ML estimates for real and hypothetical materials (not calculations):

- amorphous SiO2/HfO2 with an oxide layer of 75% Mg and 25% Pr: ML-r²SCAN (remark: a learned potential made the glass; this method failed a lab check; the HfO2 is largely crystalline) threshold shift -0.435 V
- Li4ZnCdGe2S8 (P1): ML-r2SCAN+rVV10 mean lattice thermal conductivity with one isotope of each element at 300 K by the Boltzmann equation in r2SCAN 5.0 W/(m K)
- Ba4Sc2Te2S5 (P4/mbm): ML-r2SCAN+rVV10 (remark: without LO-TO splitting) highest zone-center phonon 406 cm⁻¹
- ScCoSn (Pnma), (010) surface: an ML model of the study of adsorption in HSE06 (starting from r2SCAN's structures) adsorption energy of H by HSE06 -1.08 eV
- NbP(001)/Ac(111) interface: ML-r2SCAN+rVV10 (remark: this method failed a lab check) work of separation 2.87 J/m²
- Ca4Ru3In (Cmmm), (110) surface: ML-r²SCAN surface energy 0.78 J/m²
- face-centered tetragonal indium, dilute Fe impurity: ML-r²SCAN heat of solution from its element 1.42 eV
- Ca3PdCu (R3), (0001) surface: ML-RPBE adsorption energy of CO by RPBE -0.79 eV
- 58.7Ta2O5-41.3BaO glass (mol%): ML-r2SCAN+rVV10 (remark: a learned potential made the glass) formation energy -3.17 eV/atom
- Fe5Ge3O12 (Fdd2), evaluated at temperature T = 300 K: ML-r2SCAN+U isotopically pure lattice thermal conductivity 4.1 W/(m K)
- 36.9In2O3-39.7GeO2-18.4ZnO-5La2O3 glass (mol%): ML-r²SCAN (remark: a learned potential made the glass) static dielectric constant 14.3
- Ba2YNa5Se6 (C2/m): ML-r²SCAN static dielectric constant 10.9
- In2WMn (Fm-3m), (211) surface: ML-r²SCAN surface energy 0.78 J/m²
- Ti2Mn5CrO14 (R3): ML-r2SCAN+U shear modulus 91 GPa
- 89.5HfO2-7.7Sc2O3-2.8Ta2O5 glass (mol%): ML-r2SCAN+rVV10 (remark: a learned potential made the glass) density 8.80 g/cm³
- RbZr2Cl9 (P2/c), evaluated at temperature T = 300 K: ML-r2SCAN+rVV10 isotopically pure lattice thermal conductivity 0.44 W/(m K)
- Mn8AlGe7N16 (I-4): ML-r²SCAN shear modulus 76 GPa
- Ti(0001)/KHoS2(0001) interface: ML-r2SCAN+rVV10 (remark: this method failed a lab check) work of separation 0.28 J/m²
- Bi3Fe/amorphous ZrO2 gate stack: ML-r²SCAN (remark: a learned potential made the glass; this method failed a lab check) effective work function 4.36 eV
- B2S3 (diboron trisulfide) (P6_3/mcm): ML-r2SCAN+rVV10 bulk modulus 23.3 GPa
- GaP(110) contacted by Au(111), lattice match 3: ML-r2SCAN+rVV10 with HSE06 band edges (remark: this method failed a lab check) electron barrier 1.35 eV
- Cu2Ag4Ge (Cmmm): ML-r²SCAN plasma frequency 6.40 eV
- amorphous Ge56Sb29S15: an ML model of a learned potential density 4.98 g/cm³
- Fr2Cs3Br2F3 (Fm-3m): ML-HSE06 estimated band gap 5.64 eV